Estimated by a model fitted to DFT

Within surrogate r2SCAN+rVV10, Pt(111) on Re-ended ReB2(0001) (rhenium diboride structure) (remark: this method has passed no lab check, and failed one on pairs that react) is found to have a work of separation of 5.66 J/m². Within surrogate r2SCAN+rVV10, an orthorhombic zirconium disilicide (021)/tetragonal MnGa(001) stack is found to have a work of separation of 3.18 J/m². Fm-3m Li2Te(110) on F-43m GaAs(110) was studied in surrogate r2SCAN+rVV10, where its work of separation equals 0.38 J/m². a cubic hafnium nitride (100)/hexagonal zirconium monotelluride (10-10) stack was studied in surrogate r2SCAN+rVV10, where its work of separation equals 1.19 J/m². Within surrogate r2SCAN+rVV10, Pnma Ru4Si3(001) on Cmc21 Cs2S3(010) (remark: this method failed a lab check: work of separation) is found to have a work of separation of 0.76 J/m². Within surrogate r2SCAN+rVV10, P-3m1 Sb2Te(0001) on Im-3m Ta(110) is found to have a work of separation of 2.46 J/m². a hexagonal cobalt(0001)/hexagonal niobium disilicide (10-10) stack was studied in surrogate r2SCAN+rVV10, where its work of separation equals 4.11 J/m². Within surrogate r2SCAN+rVV10, Pnma NiSi(111) on P63/mmc Hf3Al3C5(0001) is found to have a work of separation of 3.63 J/m². Within surrogate r2SCAN+rVV10, a tetragonal Ga₂AsP(100) [zincblende (110)]/cubic copper niobium sulfide (110) stack is found to have a work of separation of 0.97 J/m². Within surrogate r2SCAN+rVV10, a rhombohedral Pt₃Te₄(0001)/tetragonal BaNb₄O₆(001) stack is found to have a work of separation of 0.81 J/m². Within surrogate r2SCAN+rVV10, a tetragonal diplatinum silicide (100)/hexagonal Ti₂AlC(0001) stack is found to have a work of separation of 4.6 J/m². a hexagonal Nb₃Te₄(10-10)/cubic calcium oxide (100) stack was studied in surrogate r2SCAN+rVV10 (remark: this method failed a lab check: work of separation), where its work of separation equals 0.91 J/m². a hexagonal potassium arsenide (10-10)/hexagonal tungsten diselenide (0001) stack was studied in surrogate r2SCAN+rVV10, where its work of separation equals 0.31 J/m². a cubic TiIr₃(100)/hexagonal LaZn₅(0001) stack was studied in surrogate r2SCAN+rVV10, where its work of separation equals 4.59 J/m². a cubic NbIr₃(111)/cubic TbHg(111) stack was studied in surrogate r2SCAN+rVV10, where its work of separation equals 3.78 J/m². Within surrogate r2SCAN+rVV10, Fm-3m Ir(110) on Pm-3m HfIr3(111) is found to have a work of separation of 5.18 J/m².